crystal & space group & system & functional & remark & result \\
\hline
ScPt$_3$ on top of O-terminated diamond(100) & - & - & ML-r²SCAN & - & energy per unit interface area -2.36 J/m2 \\
GaP(110) covered by La$_{10}$Si$_8$O$_3$(10$\bar{1}$0) & - & - & ML-r²SCAN+rVV10 with HSE06 band edges & this method failed a lab check & n-type SBH 1.17 eV \\
MgWO4 & Cmcm & Nb on W's site & ML-DD-RSH-CAM & further charges may be stable & acceptor ionization energy (0/-1) 3.20 eV \\
Ti3Mn2Cu4Ir2Rh & C2/m & - & ML-r²SCAN & - & estimated E$_{gap}$ 0.00 eV \\
Fe$_2$O$_5$Se & P2$_1$/c & (111) surface plane & ML-r²SCAN+U & - & surface energy σ 0.65 J/m2 \\
NiO$_2$ & Pnnm & - & ML-PBEsol+U & without LO-TO splitting & highest optical phonon frequency at Γ 741 cm⁻¹ \\
ordered RbIn$_{0.5}$Al$_{0.5}$F$_3$ & Fm$\bar{3}$m & (111) surface plane & ML-r²SCAN+rVV10 & - & IP 5.06 eV \\
Fe$_2$BaO$_3$ & Immm & (010) surface plane & ML-r²SCAN & - & surface energy σ 0.79 J/m2 \\
K2PtCl6(111)/KCuO2(010) & - & - & ML-r²SCAN+rVV10 & this method failed a lab check & separation work 0.30 J/m2 \\
S$_{13}$H$_{14}$Cl$_2$N$_2$Pb & P2$_1$/m & (10$\bar{1}$) surface plane, from the bulk band edges & ML-r²SCAN+rVV10 & - & IP 5.84 eV \\
Au(110)/ML SnO contact & - & - & ML-r²SCAN+rVV10 with HSE06 band edges & this method failed a lab check & n-type SBH 1.60 eV \\
SrBiAlO4 & Cmcm & - & ML-r²SCAN & - & effective mass of electrons 0.54 mₑ \\
NaLi3SrB6O12 & P-6m2 & - & ML-r²SCAN & - & effective mass of electrons 0.66 mₑ \\
ZnSiP$_2$ & I$\bar{4}$2d & paired Si-on-Zn and Zn-on-Si antisites, charge: 0 & ML-r²SCAN & - & formation energy of a close antisite pair 1.24 eV \\
W(110) on TaSi$_2$(11$\bar{2}$1) & - & - & ML-r²SCAN+rVV10 & this method failed a lab check & ideal work of separation (W$_{sep}$) 4.78 J/m2 \\
Ag$_6$GaSc$_3$Y$_2$O$_{12}$ & C2/m & - & ML-HSE & - & estimated E$_{gap}$ 3.11 eV \\
amorphous Sr42Sb31Y17Al10 oxide & - & - & ML-r²SCAN & a learned potential made the glass & estimated band gap (tail states included) 3.39 eV \\
Ba2NaSr2SiS4 & R3m & - & ML-HSE06+D3 & - & estimated E$_{gap}$ 1.57 eV \\
CoMn$_2$Fe$_3$Si$_6$O$_{24}$ & P1 & - & ML-r²SCAN+U & - & hole eff. mass 6.2 mₑ \\
CaC$_2$O$_2$N$_2$ & R3c & C$_\text{N}$ center & ML-r²SCAN with HSE06 band edges & further charges may be stable & (+1/0) charge transition level above the VBM 1.51 eV \\
RhNi$_3$Sc$_4$ & P4/mmm & - & ML-r²SCAN & - & heat of formation -0.61 eV/atom \\
Sc$_2$ThYGe$_2$ & Fmm2 & - & ML-r²SCAN & - & heat of formation -0.73 eV/atom \\
YLaTeO$_6$ & P$\bar{3}$1c & - & ML-r²SCAN & - & compression modulus 127 GPa \\
AgIn$_2$Mn$_6$Li$_4$H$_3$Se$_{16}$ & P2$_1$/c & - & ML-r²SCAN & - & average lattice thermal conductivity κ$_L$ at 300 K without isotope scattering (Boltzmann transport equation, r2SCAN) 0.88 W m-1 K-1 \\